Values estimated by a neural network for possibly hypothetical materials (not calculations)

Mg2Ge in Imm2 by ML-r²SCAN -> ρ0λ along the best axis 35.1 ×10⁻¹⁶ Ω m²
TiCrB2 in Amm2, No. 38 by ML-r²SCAN -> ρ0λ along the best axis 35.2 ×10⁻¹⁶ Ω m²
Sr5SiSnBi in R-3m by ML-r²SCAN -> ρ0λ along the best axis 60.1 ×10⁻¹⁶ Ω m²
Pd2In in Pnma by ML-r²SCAN -> ρ0λ along the best axis 10.3 ×10⁻¹⁶ Ω m²
Ir3PdCu in Cmcm by ML-r²SCAN -> ρ0λ along the best axis 7.0 ×10⁻¹⁶ Ω m²
EuNi5P2 in Immm, No. 71 by ML-r²SCAN -> ρ0λ along the best axis 12.7 ×10⁻¹⁶ Ω m²
Hf2Ag3Si4 in Amm2, No. 38 by ML-r²SCAN -> ρ0λ along the best axis 17.8 ×10⁻¹⁶ Ω m²
Ta2W2B in Cmcm by ML-r²SCAN -> ρ0λ along the best axis 11.2 ×10⁻¹⁶ Ω m²
La4Mg5Pd2 in P2/m, No. 10 by ML-r²SCAN -> ρ0λ along the best axis 17.6 ×10⁻¹⁶ Ω m²
Hf7Zr2Sb2PdAu in C2/m, No. 12 by ML-r²SCAN -> ρ0λ along the best axis 12.0 ×10⁻¹⁶ Ω m²
NbBSe in R-3m, No. 166 by ML-r²SCAN+rVV10 -> ρ0λ along the best axis 27.5 ×10⁻¹⁶ Ω m²
Sc4RuZn3 in P4/mmm, No. 123 by ML-r²SCAN -> ρ0λ along the best axis 11.4 ×10⁻¹⁶ Ω m²
RhAl6Au in P4/mmm, No. 123 by ML-r²SCAN -> ρ0λ along the best axis 12.2 ×10⁻¹⁶ Ω m²
La2CoSiN in P21/m, No. 11 by ML-r²SCAN -> ρ0λ along the best axis 22.2 ×10⁻¹⁶ Ω m²
Ca2Rh6In in P-3m1, No. 164 by ML-r²SCAN -> ρ0λ along the best axis 13.5 ×10⁻¹⁶ Ω m²
Sc3CSe2 in Immm, No. 71 by ML-r²SCAN -> ρ0λ along the best axis 15.1 ×10⁻¹⁶ Ω m²
Sc2MnInGe3C in P4/mmm, No. 123 by ML-r²SCAN -> ρ0λ along the best axis 17.5 ×10⁻¹⁶ Ω m²
HgMnSe2 in C2/m, No. 12 by ML-r²SCAN -> ρ0λ along the best axis 43.8 ×10⁻¹⁶ Ω m²
Hf2GaCo6 in C2/m by ML-r²SCAN -> ρ0λ along the best axis 14.4 ×10⁻¹⁶ Ω m²
MnCrSe4 in C2/m, No. 12 by ML-r²SCAN+rVV10 -> ρ0λ along the best axis 20.0 ×10⁻¹⁶ Ω m²
SrIrPdAl2 in I-4m2, No. 119 by ML-r²SCAN -> ρ0λ along the best axis 12.9 ×10⁻¹⁶ Ω m²
V4Mo3Pd in P4/mmm, No. 123 by ML-r²SCAN -> ρ0λ along the best axis 12.3 ×10⁻¹⁶ Ω m²
YVMn4 in R3m by ML-r²SCAN -> ρ0λ along the best axis 16.2 ×10⁻¹⁶ Ω m²
YTi3Mg2 in P63/mmc, No. 194 by ML-r²SCAN -> ρ0λ along the best axis 22.4 ×10⁻¹⁶ Ω m²
CaPt2Ga2 in Cmcm by ML-r²SCAN -> ρ0λ along the best axis 12.9 ×10⁻¹⁶ Ω m²
Mn4Ir2InSi in P-4m2, No. 115 by ML-r²SCAN -> ρ0λ along the best axis 18.5 ×10⁻¹⁶ Ω m²
Li3TmNi8 in R3m, No. 160 by ML-r²SCAN -> ρ0λ along the best axis 11.7 ×10⁻¹⁶ Ω m²
ScMg2Zr2 in I4/mmm, No. 139 by ML-r²SCAN -> ρ0λ along the best axis 13.2 ×10⁻¹⁶ Ω m²
Sc4NiSi8 in Pmm2, No. 25 by ML-r²SCAN -> ρ0λ along the best axis 12.6 ×10⁻¹⁶ Ω m²
MgAg8Al2 in C2/m by ML-r²SCAN -> ρ0λ along the best axis 10.8 ×10⁻¹⁶ Ω m²
Au2Ni4GeSb3 in P-4m2, No. 115 by ML-r²SCAN -> ρ0λ along the best axis 9.7 ×10⁻¹⁶ Ω m²
TiV5CrAs5 in I41/amd, No. 141 by ML-r²SCAN -> ρ0λ along the best axis 23.4 ×10⁻¹⁶ Ω m²